Surrogate-model predictions

When the Se(C)-Vac(C) associate in carbon in No. 227 is calculated with ML-HSE06, the association energy for Se(C)^{+} + Vac(C)^{-} -> (Se(C)-Vac(C))^{0} (> 0 is attractive) is 9.14 eV.